These calculated values have been blurred a little, so none is exact.

The maximum E_saddle among steps that move the dopant for vacancy-mediated nickel diffusion on the tantalum sublattice in bcc tantalum, according to approximate r²SCAN, is about 1.4 eV.
In this work, the migration barrier for 3D diffusion for La_i diffusion in gallium phosphide (q = +3) at the approximate r²SCAN level is 1.08 eV.
With the approximate HSE functional, the pairing energy for neutral defects (> 0 is attractive) for Ca on Ga's site next to interstitial H in wurtzite GaN (P63mc) works out to about 4.59 eV.
Using approximate r²SCAN, we find that the (+/0) donor level above the valence band for Ge on C's site next to a vacancy of C in C (Fd-3m) is 0.26 eV.
Note on the magnesium-vacancy pair (Mg_Al–V_Al) in aluminum nitride (remark: Mg_Al–v_Al(-4) may not be converged; Mg_Al–v_Al can rearrange into a lower defect): (3−/4−) transition level above the valence band with approximate r²SCAN is about 2.68 eV.
In the approximate HSE06 + SOC description of In0.1875Ga0.8125P0.25Sb0.75/InAs0.875P0.125 on GaSb(001), the VBO (In0.1875Ga0.8125P0.25Sb0.75 relative to InAs0.875P0.125) is about 0.58 eV.
Using approximate HSE, we find that the pairing energy for Fermi energy at the conduction band edge (> 0 is attractive) for P on Te's site next to a vacancy of Cd in zinc-blende CdTe (F-43m) (remark: P_Te–v_Cd can rearrange into a lower defect) is about -1.2 eV.
Using approximate r²SCAN, we find that the relative energy of the interface interstitial (main interface site as zero) for interstitial F at the In0.5Ga0.5As/InP(001) interface (1.43 × 10¹⁴ atoms per square centimeter) is -0.01 eV.
The approximate r²SCAN number for the pairing energy for C_O•••••• + Hf_Al• -> (C_O–Hf_Al)••••••• (> 0 is attractive) of the carbon-hafnium pair (C_O–Hf_Al) in corundum (alumina) (remark: C_O–Hf_Al(+7) may not be converged; the host may rearrange around C_O–Hf_Al(+7); C_O(+6) may not be converged) is about -1.5 eV.
